ML-r2SCAN with HSE06 band edges predicts that vanadium on the zinc site in ZnWO3F2 in Cmcm, orthorhombic (remark: further charges may be stable) has an ε(+1/0) − Ev of 4.1 eV.
ML-r2SCAN, quasi-harmonic to first order gives Tm2NiSn6 in Cmmm, orthorhombic an αV/3 at 300 K (r2SCAN) of 14 ×10⁻⁶ K⁻¹.
ML-r2SCAN+rVV10 gives amorphous S91La9 oxide (remark: a learned potential made the glass) a Young's modulus of 43 GPa.
ML-r2SCAN gives Ca2EuRuO6 in P21/c a r2SCAN high-frequency relative permittivity of 6.2.